TaPd2/CdS(000-1); ML-r²SCAN; interface energy: 0.63 J/m^2
monoclinic SiAs (silicon arsenide) (space group C2/m, no. 12), vacancy on the Si sublattice; ML-HSE06 (remark: further charges may be stable); E(0/1-) - E_VBM: 0.63 eV
PtBi/Si(111); ML-r2SCAN with HSE06 band edges (remark: this method failed a lab check); n-type barrier height: 0.70 eV
orthorhombic Ba2PdF6(100)/Sr2Al2O5(001) [P2_1/c] interface; ML-r2SCAN+rVV10 with HSE06 band edges; hole barrier from Ba2PdF6 into Sr2Al2O5: -0.70 eV
Ta2Nb (space group Fmmm), (113) surface; ML-r²SCAN; surface energy γ: 2.48 J/m^2
cubic Ho3TlN (space group Pm-3m, no. 221); ML-r²SCAN; Drude plasma energy ħΩ_p: 3.22 eV
triclinic Nb2O9 (space group P-1, no. 2), F on the O site; ML-HSE06 (remark: further charges may be stable); E(1+/0) - E_VBM: 1.49 eV
hexagonal YPdGe (space group P6_3mc, no. 186); ML-r²SCAN; bulk modulus K: 105 GPa
orthorhombic AlFe3SnAu3 (space group Amm2, no. 38); ML-r²SCAN; Drude plasma energy ħΩ_p: 4.16 eV
MgTiFe4 (space group F-43m); ML-r²SCAN; electron-phonon resistivity at 300 K: 23.2 μΩ·cm
rhombohedral Ba7V4O17 (space group R-3m, no. 166), (0001) surface; ML-r²SCAN; VBM depth below vacuum: 4.40 eV
tetragonal Ca8ThTi7O24 (space group I4/m, no. 87), (121) surface; ML-r²SCAN; surface energy γ: 1.22 J/m^2